Estimates from a network trained on simulations for materials that may not exist (not first-principles results):

* K4TaNb3O8H8 (space group P2/c), (010) surface: ML-DFT (r2SCAN) VBM depth below vacuum 3.4 eV
* KY₂AgO₄(011̄2) slab (space group P3̄m1, trigonal): ML-DFT (r2SCAN) VBM depth below vacuum 4.4 eV
* CuHgO2 (space group P41212), (210) surface: ML-DFT (r2SCAN) VBM depth below vacuum 5.6 eV
* CsFe4Te4 (space group Pmmm), (112) surface: ML-DFT (r2SCAN) VBM depth below vacuum 4.3 eV
* Ga₂V₃O₆(1 0 1̄) slab (space group C2/m, monoclinic): ML-r2SCAN+U VBM depth below vacuum 3.2 eV
* Al₂GeTe(1 0 0) slab (space group I4̄2d, tetragonal): ML-r2SCAN+rVV10 VBM depth below vacuum 5.0 eV
* Sr₃Y₂O₆(1 0 1) slab (space group I4/mmm, tetragonal): ML-DFT (r2SCAN) VBM depth below vacuum 4.4 eV
* ZnScZrN3 (space group Cmcm), (010) surface: ML-DFT (r2SCAN) VBM depth below vacuum 4.6 eV
* PaCO₃(1 1 1̄) slab (space group C2/c, monoclinic): ML-DFT (r2SCAN) VBM depth below vacuum 3.8 eV
* aluminum bromide(123̄0) slab (space group P6₃/m, hexagonal): ML-r2SCAN+rVV10 VBM depth below vacuum 7.4 eV
* thulium oxysulfide(0001) slab (space group P6₃/mmc, hexagonal): ML-DFT (r2SCAN) (remark: 4f levels left out) VBM depth below vacuum 5.5 eV
* ZrSn₃S₈(0 1 1) slab (space group P1̄, triclinic): ML-DFT (r2SCAN) VBM depth below vacuum 6.6 eV
* calcium hexafluorozirconate(1 3 0) slab (space group Cmcm, orthorhombic): ML-DFT (r2SCAN) VBM depth below vacuum 9.3 eV
* antimony trifluoride(101̄4) slab (space group R3̄c, rhombohedral): ML-DFT (r2SCAN) VBM depth below vacuum 7.2 eV
* Cs₁₂NbIn₆As₉(0 0 1) slab (space group P1̄, triclinic): ML-r2SCAN+rVV10 VBM depth below vacuum 2.0 eV
* CrFeAg₂F₇(0 1 0) slab (space group P2₁, monoclinic): ML-r2SCAN+U+rVV10 VBM depth below vacuum 5.5 eV
* AlNbMoO₇(112̄0) slab (space group P3̄m1, trigonal): ML-r2SCAN+U+rVV10 VBM depth below vacuum 8.1 eV
* Lu₄MgSn₂TeO₁₀(2̄ 1 1) slab (space group P1̄, triclinic): ML-DFT (r2SCAN) VBM depth below vacuum 5.0 eV
* Na₂CaMgF₆(1 0 1) slab (space group P2₁/c, monoclinic): ML-DFT-PBEsol VBM depth below vacuum 7.5 eV
* Cs3NbO3(O2) (space group P21/c), (100) surface: ML-DFT (r2SCAN) VBM depth below vacuum 3.9 eV
* ErBiOS₂(0 1 0) slab (space group Pmn2₁, orthorhombic): ML-r2SCAN+D4 (remark: 4f levels left out) VBM depth below vacuum 5.6 eV
* DyZn₃As₃(112̄3) slab (space group R3̄, rhombohedral): ML-DFT (r2SCAN) (remark: 4f levels left out) VBM depth below vacuum 4.4 eV
* Ag₂ThO₃(1 0 1̄) slab (space group C2/m, monoclinic): ML-DFT (r2SCAN) VBM depth below vacuum 5.2 eV
* Li₂MgF₄(1 1 1) slab (space group Fd3̄m, cubic): ML-DFT (r2SCAN) VBM depth below vacuum 7.8 eV
* Li2SiGeTe2As2 (space group R3), (02-21) surface: ML-DFT (r2SCAN) VBM depth below vacuum 5.1 eV
* TlBi₃Te₂I₆(0001) slab (space group R3̄m, rhombohedral): ML-r2SCAN+rVV10 VBM depth below vacuum 5.9 eV
* DyTlH8C7O6 (space group P-1), (100) surface: ML-DFT (r2SCAN) (remark: 4f levels left out) VBM depth below vacuum 6.2 eV
* C₁₃H₁₇NO₃(1 0 1) slab (space group P1̄, triclinic): ML-r2SCAN+rVV10 VBM depth below vacuum 5.5 eV
* SrNdAlO₄(1 1 0) slab (space group I4mm, tetragonal): ML-DFT (r2SCAN) (remark: 4f levels left out) VBM depth below vacuum 5.9 eV
* NaZnGa₃GeTe₄(1 0 0) slab (space group P2₁3, cubic): ML-r2SCAN+rVV10 VBM depth below vacuum 4.9 eV
* Ca₃HfTi₂O₉(1 2 0) slab (space group P2₁/c, monoclinic): ML-DFT (r2SCAN) VBM depth below vacuum 6.2 eV
* lutetium metaphosphate(0 1 0) slab (space group Cc, monoclinic): ML-DFT (r2SCAN) VBM depth below vacuum 7.9 eV